Machine-learning estimates, not calculations

* AlN (aluminium nitride) [P63mc], Hf_i diffusion, wurtzite, 2+ charge state: ML-estimated r2SCAN meta-GGA migration barrier 1.95 eV
* Al2O3 (aluminum(III) oxide) [R-3c], Re_i diffusion, corundum, 3+ charge state: ML-estimated HSE06 hybrid DFT migration barrier 4.1 eV
* SiC (carborundum) [P63mc], diffusion of C-site In via C vacancies, 4H, 2- charge state: ML-HSE06 hybrid DFT migration barrier 4.83 eV
* Sc2O3 (scandium sesquioxide) [Ia-3], Ag_i diffusion, bixbyite, 2+ charge state: estimated r2SCAN meta-GGA migration barrier 1.48 eV
* Cu2O (red copper oxide) [Pn-3m], C_i diffusion, cuprite, 2+ charge state: estimated HSE06 hybrid DFT migration barrier 1.28 eV
* Ni (nickel) [Fm-3m], diffusion of Ni-site Be via Ni vacancies, fcc: ML-estimated r2SCAN meta-GGA migration barrier 1.09 eV
* ZnTe (zinc telluride) [F-43m], Mo_i diffusion, zinc-blende, 1+ charge state: ML-predicted r2SCAN meta-GGA migration barrier 0.99 eV
* Si (elemental silicon) [Fd-3m], Bi_i diffusion, diamond-cubic, 1+ charge state: ML-r2SCAN meta-GGA migration barrier 1.2 eV